compound & space group & system & functional & remark & result \\
\hline
AlSb(110) (F$\bar{4}$3m)/GaN(10$\bar{1}$0) (P6$_{3}$mc) heterojunction & - & - & ML-r2SCAN+rVV10 with HSE06 band edges & - & valence-band offset (AlSb minus GaN) 1.8 eV \\
interface of GaSb with HgCdSe (Hg content 18.75%), strained to GaSb (001) & - & - & ML-HSE06 + spin-orbit coupling & this method failed a lab check & valence-band offset (GaSb minus Hg$_{0.1875}$Cd$_{0.8125}$Se) 1.2 eV \\
MgCuSn$_{2}$SiAs$_{5}$ & P1 & - & ML-r2SCAN meta-GGA & - & effective mass of electrons 0.08 m₀ \\
CaAs$_{6}$PbO$_{18}$ & Imm2 & - & ML-r2SCAN+U and HSE06 & - & ε(0) 14 \\
UTi$_{4}$S$_{8}$ & C2/m & (100) surface plane & an ML model of the study of adsorption in HSE06+D4 (starting from r2SCAN+rVV10's structures) & - & E$_{ads}$(Cl) from HSE06+D4 -1.5 eV \\
Sr$_{5}$Sn$_{4}$MoO$_{15}$ & Cmmm & - & ML-r2SCAN+U & - & estimated E$_{g}$ 1.4 eV \\
SnPO3F & P21/c & Sb on Sn's site & ML-HSE06 hybrid DFT & further charges may be stable & ε(−/0) − E$_{v}$ 3.2 eV \\
LaPt$_{5}$ contact to Si(100), with Mo segregated at the interface & - & - & ML-r2SCAN with HSE06 band edges & this method failed a lab check & φ$_{Bn}$ 0.6 eV \\
Ge$_{10}$O$_{19}$ & P4$_{2}$/n & (001) surface plane & an ML model of the study of adsorption in HSE06+D4 (starting from r2SCAN's structures) & - & NH$_{3}$ adsorption energy (HSE06+D4) -1.5 eV \\
CoGeF$_{4}$ & P$\bar{1}$ & - & ML-r2SCAN and r2SCAN+rVV10 & - & electronic part of the relative permittivity (ε$_{el}$) 2.9 \\
YIn(BO$_{3}$)$_{2}$ & R$\bar{3}$ & - & ML-r2SCAN+rVV10 & - & effective mass of electrons 0.6 m₀ \\
SmSF(001) (P4/nmm) with a CaF$_{2}$(110) (Fm$\bar{3}$m) overlayer & - & - & ML-r2SCAN+rVV10 & this method failed a lab check & ideal work of separation 0.5 J/m^2 \\
Sr$_{2}$GaNbO$_{6}$ & I4/m & (101) surface plane, from the bulk band edges & ML-r2SCAN meta-GGA & - & VBM depth below vacuum 5.1 eV \\
NdNi2Rh3 & P6/mmm, #191 & neutral missing Ni atom, at the Ni-rich extreme & ML-r2SCAN meta-GGA & - & defect formation energy 1.1 eV \\
amorphous In$_{0.61}$Ge$_{0.23}$K$_{0.08}$Te$_{0.08}$O$_{1.57}$ & - & - & ML-r2SCAN+rVV10 & a learned potential made the glass & mass per unit volume 5.9 g/cc \\
In0.0625Ga0.9375As/In0.375Al0.625As on InAs(001) & - & - & ML-HSE06 + spin-orbit coupling & this method failed a lab check & valence-band offset (In$_{0.0625}$Ga$_{0.9375}$As minus In$_{0.375}$Al$_{0.625}$As) 0.4 eV \\